Estimates, from a fitted model

Columns: ML-estimated band-gap energy [eV]; ML-estimated bulk modulus [GPa]; ML-estimated Debye temperature θ_D [kelvin]; ML-estimated enthalpy of formation from the elements [eV/at.]
Cs2In2P2S9 3.11 18.7 189 -0.9
Li0.2Zn0.96Ge1.04Ga0.8N3 3.10 169 582 -0.49
K8CuGe3H2O12 2.90 41.5 309 -1.8
La2Ag4S5O19 4.86 61 304 -1.8
CsLi0.2K0.8MoO4 4.45 24.7 217 -2.2
K2EuSi0.85Sb0.15S5 1.90 28.2 213 -1.5
Y1.95Sc0.05Se3 1.99 62 254 -2.1
CsCPbS3F 2.71 19.1 159 -1.0